A fitted model's guesses (not calculations)

ML-r2SCAN+rVV10 with HSE06 band edges run on cubic SnTe(100)/hexagonal BN(0001) stack finished: hole barrier from SnTe into BN = 2.7 eV